crystal, functional, remark, result
MoSi2N4 monolayer/Pb(100) interface, ML-r²SCAN+rVV10 with HSE06 band edges, this method failed a lab check, electron barrier height 0.20 eV
amorphous Si0.53Y0.33Mg0.14O0.919N0.517, ML-hybrid DFT (HSE06), a learned potential made the glass, estimated gap with tail states 4.33 eV